| compound | symmetry | functional | reflectance (633 nm) [%] |
|---|---|---|---|
| orthorhombic AlTiTaN4 | Pmma | ML-r²SCAN | 32 |